Estimated by a model fitted to DFT

Within surrogate r2SCAN+rVV10, fcc Ag(100) covered by fcc Ni(110) is found to have a work of separation of 2.77 J/m².
Within surrogate r2SCAN+rVV10, antifluorite K$_2$S(111) covered by hexagonal NbSe$_2$(0001) (remark: this method failed a lab check: work of separation) is found to have a work of separation of 0.34 J/m².
cubic ZnS(110) covered by cubic KTaO$_3$(110) was studied in surrogate r2SCAN+rVV10, where its work of separation equals 0.89 J/m².
orthorhombic Pt$_2$Ge$_3$(100) covered by cubic Ir(111) was studied in surrogate r2SCAN+rVV10, where its work of separation equals 3.61 J/m².
Within surrogate r2SCAN+rVV10, hexagonal Ru(0001) covered by hexagonal Zn(10$\bar{1}$0) is found to have a work of separation of 4.05 J/m².
hexagonal InGaO$_3$(10$\bar{1}$2) covered by orthorhombic V$_3$B$_4$(001) was studied in surrogate r2SCAN+rVV10 (remark: this method failed a lab check: work of separation), where its work of separation equals 3.32 J/m².
Within surrogate r2SCAN+rVV10, hexagonal BaAgP(0001) covered by trigonal TiTe$_2$(0001) (remark: this method failed a lab check: work of separation) is found to have a work of separation of 0.71 J/m².
Within surrogate r2SCAN+rVV10, trigonal Ge$_2$As$_2$Te$_5$(0001) covered by monoclinic NbSe$_3$(001) (remark: this method failed a lab check: work of separation) is found to have a work of separation of 0.32 J/m².
Within surrogate r2SCAN+rVV10, Ibam SiSe2(100) on I-42d AgGaS2(103) is found to have a work of separation of 0.24 J/m².
Pm-3m SmRh(100) on R-3m NaInS2(10-14) was studied in surrogate r2SCAN+rVV10 (remark: this method failed a lab check: work of separation), where its work of separation equals 1.99 J/m².
cubic LiCl(100) covered by hexagonal Na$_3$As(0001) was studied in surrogate r2SCAN+rVV10, where its work of separation equals 0.3 J/m².
cubic TiRu(110) covered by orthorhombic Cu$_3$Ge(001) was studied in surrogate r2SCAN+rVV10, where its work of separation equals 3.55 J/m².